## orthorhombic Pb2Ta2O7 (space group Cmmm)
ML-r²SCAN+rVV10 results
predicted smallest direct band-gap energy Eg,dir: 2.49 eV

## trigonal Mg4Sc2Ti3Pd15 (space group P3m1)
ML-r²SCAN results
imaginary part of the dielectric function at 633 nm: 23.7

## tetragonal NbMg2ZrAg2Au2 (space group P-4m2)
ML-r²SCAN results
maximum plasma frequency: 3.94 eV

## SiO2(110) [I-42d] on β-Zr2N2S(0001)
ML-r²SCAN+rVV10 results
shortest interatomic distance across the interface: 1.74 angstrom

## tetragonal IrBrAl4 (space group P4/mmm)
ML-r²SCAN results
spectral position of the reflectivity minimum: 419 nm

## rhombohedral ordered Sr2.5Ca2.5Ga5Bi (space group R-3m)
ML-r²SCAN results
K: 39 GPa

## tetragonal Y2Pt4ZnGe3 (space group P-4m2)
ML-r²SCAN results
imaginary part of the interband dielectric function at 0.5 eV: 72

## orthorhombic LaRuRh (space group Imma)
ML-r²SCAN results
−ε1/ε2 at 633 nm: 0.26

## tetragonal WAg4Zn5 (space group P4/mmm)
ML-r²SCAN results
R at λ = 650 nm: 69.6 %

## film of PdH on ZnO(0001)
ML-r²SCAN with HSE06 band edges results
remark: this method failed a lab check
barrier height ΦBp: 2.26 eV

## cubic Sc3ZrW4 (space group Pm-3m)
ML-r²SCAN results
position of the lowest plasmon resonance: 13.9 eV

## monoclinic RbMn(CN)3 (space group P21/c)
ML-r²SCAN results
total magnon bandwidth W_mag: 83 meV

## CsFeTe2 (space group C2/c)
ML-r²SCAN results
energy of the lowest non-ferromagnetic order relative to the ferromagnetic state: -357 meV per magnetic atom

## monoclinic SmHfF7 (space group P21/c)
ML-r²SCAN results
spin-orbit-corrected formation energy per atom: -3.77 eV atom⁻¹

## tetragonal CuGaAl (space group P4/nmm)
ML-r²SCAN results
CIE L*: 75.5

## tetragonal TmBi2O4At (space group P4/mmm)
ML-r²SCAN results
remark: 4f levels left out
predicted smallest direct band-gap energy Eg,dir: 1.60 eV

## monoclinic YScZn3 (space group C2/m)
ML-r²SCAN results
elastic constant C11: 118 GPa

## fcc Pd(100) on D022 NbGa3(001), lattice match 2
ML-r²SCAN+rVV10 results
work function of Pd minus that of NbGa3: 0.72 eV

## monoclinic BeZn6Fe3Cu2 (space group C2)
ML-r²SCAN results
vib. free energy (1000 K): -366 meV per atom

## cubic Sr3Ir4Cu4 (space group I-43m)
ML-r²SCAN results
imaginary part of the interband dielectric function at 5 eV: 5.57

## orthorhombic La2PdTe3 (space group Pnma)
ML-DD-r²SCANH results
energy by which the lowest direct gap exceeds the band gap with the DD-r2SCANH functional: 0.023 eV

## tetragonal KEuSb (space group P4/nmm)
ML-r²SCAN+rVV10 results
mh (∥ ab): 34 m₀

## tetragonal SrAu6Al (space group P4/mmm)
ML-r²SCAN results
density of electronic states at εF: 0.346 per eV per atom

## trigonal Cd2Co3Bi2Pt10Rh (space group P-31m)
ML-r²SCAN results
imaginary part of the interband dielectric function at 0.5 eV: 88